Compound  Symmetry  Functional  Remark  Result
In0.25Ga0.75As0.6875Sb0.3125/InxAl1−xP (x = 0.8125) interface on a (001) In0.625Al0.375As substrate  -  ML-HSE06 + SOC  this method failed a lab check  valence-band offset (In0.25Ga0.75As0.6875Sb0.3125 minus In0.8125Al0.1875P) 0.75 eV
barium niobium zirconium germanium oxide glass (Nb/(Ba+Nb+Zr+Ge) = 0.32, Zr/(Ba+Nb+Zr+Ge) = 0.31, Ge/(Ba+Nb+Zr+Ge) = 0.05)  -  ML-r2SCAN with HSE06's shift  a learned potential made the glass; this method failed a lab check  predicted Tauc band gap 4.77 eV
K2Po4Rb2Zr  C2/c  ML-r2SCAN meta-GGA  -  electronic part of the relative permittivity at the r²SCAN level 4.36
B2CaO6Te  P3_2  ML-r2SCAN meta-GGA  -  formation energy -2.32 eV/atom